Estimates from a network trained on simulations for known or invented materials

With ML-r2SCAN+rVV10, we obtain for RbCl2F (P4/mmm, tetragonal) an effective mass of electrons along the crystallographic c axis of 0.41 mₑ.
With ML-r2SCAN+U, we obtain for Mn(SeO2)2(SbF6)2 (Fdd2) a vibrational contribution to the free energy at 298 K of 12 meV/atom.
Calculations on CaIr2P2 (calcium iridium phosphide) (I4/mmm, tetragonal) with ML-r2SCAN yield an ε″ (interband, 1.25 eV) of 20.0.
With ML-r2SCAN, we obtain for intermetallic Nb6AuZn (I4/mmm, tetragonal) a cell volume per atom of 17.5 Å³/atom.
With ML-r2SCAN, we obtain for intermetallic LaAuZnIn2 (Fm-3m, cubic) a mean imaginary dielectric constant ε₂ due to interband transitions at wavelengths of 800 to 2500 nm of 34.5.
Calculations on CsPd15S2 (cesium palladium sulfide) (P-3, trigonal) with ML-r2SCAN yield a Poisson ratio of 0.359.
Calculations on Pd3Se8 (palladium selenide) (P63/mcm, hexagonal) with ML-r2SCAN yield an elastic anisotropy (universal index) of 1.25.
With ML-r2SCAN, we obtain for Y3TaO7 (yttrium tantalum oxide) (P1, triclinic) a second-order elastic constant C11 of 279 GPa.